Q: What does ML-r²SCAN give for a (211)-oriented surface of tetragonal CuBa2S3Au (#127)?
A: The surface energy is 0.5 J/m2.

Task: estimate the ML-r²SCAN result for tetragonal Al4Ir3Mg (#123).
Answer: bulk modulus 169 GPa